Properties predicted by machine learning for real and hypothetical materials (not first-principles results)

Crystal	Functional	Result
C54 RuAl₂(111)/rhombohedral LaAlO₃(0001) heterojunction, fit 3	ML-r2SCAN+rVV10 with HSE06 band edges	VBO (RuAl₂ − LaAlO₃) 4.69 eV
orthorhombic Bi₂GeO₅(110)/orthorhombic LaOS(110) heterojunction	ML-r2SCAN+rVV10 with HSE06 band edges	VBO (Bi₂GeO₅ − LaOS) -2.30 eV